Output of a DFT surrogate for possibly hypothetical materials (not first-principles results):

* NiSi2(111)/1L InSe: ML-r2SCAN+rVV10 unrelaxed work of separation W_sep 0.30 J/m²
* TiSe2/1L HfS2: ML-r2SCAN+rVV10 unrelaxed work of separation W_sep 0.26 J/m²
* Sb(0001)/1L GaTe: ML-r2SCAN+rVV10 unrelaxed work of separation W_sep 0.21 J/m²
* HfN(100)/1L SnS: ML-r2SCAN+rVV10 unrelaxed work of separation W_sep 1.93 J/m²
* Ag(111)/1L GaS: ML-r2SCAN+rVV10 unrelaxed work of separation W_sep 0.44 J/m²
* VTe2/1L BiOCl: ML-r2SCAN+rVV10 unrelaxed work of separation W_sep 0.22 J/m²
* monolayer Bi2Se3 on TiSe2: ML-r2SCAN+rVV10 unrelaxed work of separation W_sep 0.25 J/m²
* AuIn2(111)/1L BiOCl: ML-r2SCAN+rVV10 unrelaxed work of separation W_sep 0.27 J/m²